Estimated by a model fitted to DFT

Formula & Theory & Remark & Result \\
\hline
Nb4AlC3(0001) (P6_3/mmc)/In(101) (I4/mmm) junction & surrogate r2SCAN+rVV10 & - & separation work 3.2 J/m^2 \\
Fm-3m La(100) on Pm-3m YZn(111) & surrogate r2SCAN+rVV10 & - & separation work 2 J/m^2 \\
NbRh3(110) (Pm-3m)/Ni3Sn4(001) (C2/m) junction & surrogate r2SCAN+rVV10 & - & separation work 3.5 J/m^2 \\
P63/mmc Hf(10-11) on C2/c Ta6S(001) & surrogate r2SCAN+rVV10 & - & separation work 4.5 J/m^2 \\
ZrW2(111) (Fd-3m)/GaN(10-10) (P6_3mc) junction & surrogate r2SCAN+rVV10 & this method failed a lab check: work of separation & separation work 3.4 J/m^2 \\
Ce(001) bonded to anatase-structured TiO2(001) & surrogate r2SCAN+rVV10 & this method failed a lab check: a work of adhesion's change between two substrates & ideal work of separation (W_sep) 2.6 J/m^2 \\
YB6(110) (Pm-3m)/IrGe4(10-11) (P3_121) junction & surrogate r2SCAN+rVV10 & - & separation work 1.7 J/m^2 \\
P63/mmc CuAlO2(10-10) on Cmc21 BaMgF4(010) & surrogate r2SCAN+rVV10 & - & separation work 0.4 J/m^2 \\
I4/mmm La2BiO2(103) on P63/mmc Ho(0001) & surrogate r2SCAN+rVV10 & - & separation work 2 J/m^2 \\
Hf5Al3N(10-11) (P6_3/mcm)/BaCu2S2(001) (Pnma) junction & surrogate r2SCAN+rVV10 & this method failed a lab check: work of separation & separation work 3.2 J/m^2 \\
Zr5Ge3(0001) (P6_3/mcm)/In(001) (I4/mmm) junction & surrogate r2SCAN+rVV10 & - & separation work 2.4 J/m^2 \\
In(001) (I4/mmm)/NbO(100) (Pm-3m) junction & surrogate r2SCAN+rVV10 & - & separation work 2.4 J/m^2 \\
NbIr3(100) (Pm-3m)/CuAl2(211) (I4/mcm) junction & surrogate r2SCAN+rVV10 & - & separation work 5.4 J/m^2 \\
P63/mmc NiAs(10-10) on Fm-3m Rb2PtCl6(110) & surrogate r2SCAN+rVV10 & this method failed a lab check: work of separation & separation work 0.3 J/m^2 \\
Pmn21 Cu2HgSiS4(110) on I41/amd TbAsO4(110) & surrogate r2SCAN+rVV10 & - & separation work 0.5 J/m^2 \\
W5Si3(110) (I4/mcm)/NiAl(110) (Pm-3m) junction & surrogate r2SCAN+rVV10 & - & separation work 3.7 J/m^2 \\